Estimates from a network trained on simulations for materials that may not exist:

We ran ML-DFT-r2SCAN on a neutral C vacancy in Ta6C3Se [R3] (C-rich) and found that its formation energy E_f is 1.68 eV. When a neutral Te vacancy in B2GeTe2 [P21/m] (Te-rich) is calculated with ML-r2SCAN+rVV10, the formation energy E_f is 2.59 eV. We ran ML-DFT-r2SCAN on a neutral S vacancy in MnTi3S6 [R3] (S-rich) and found that its formation energy E_f is 3.19 eV. We ran ML-DFT-r2SCAN on a neutral Te vacancy in GeTe2 [P63mc] (Te-rich) and found that its formation energy E_f is 0.45 eV. When a neutral P vacancy in SrZnPF [P4/nmm] (P-rich) is calculated with ML-DFT-r2SCAN, the formation energy E_f is 3.01 eV. We ran ML-DFT-r2SCAN on a neutral O vacancy in PbY4Hf2O12 [P-1] (O-rich) and found that its formation energy E_f is 2.44 eV. When a neutral N vacancy in LaGa2N3 [Cmc21] (N-rich) is calculated with ML-DFT-r2SCAN, the formation energy E_f is 2.54 eV. We ran ML-DFT-r2SCAN on a neutral S vacancy in Ba3Fe3S8 [Cmmm] (S-rich) and found that its formation energy E_f is 0.60 eV.